ML-r2SCAN, quasi-harmonic to first order predicts that YTaN<sub>2</sub> (R3m, No. 160) has a mean linear thermal expansion at 300 K by r2SCAN of 5 10⁻⁶/K. ML-r2SCAN, quasi-harmonic to first order predicts that Y<sub>4</sub>CoCu<sub>3</sub> (Pmm2, No. 25) has a mean linear thermal expansion at 300 K by r2SCAN of 12 10⁻⁶/K. ML-r2SCAN, quasi-harmonic to first order gives Y<sub>4</sub>NiGe (I422, No. 97) a mean linear thermal expansion at 300 K by r2SCAN of 13 10⁻⁶/K. ML-r2SCAN, quasi-harmonic to first order gives Tm2V5Fe4Co2B4 (P3m1) a mean linear thermal expansion at 300 K by r2SCAN of 8 10⁻⁶/K.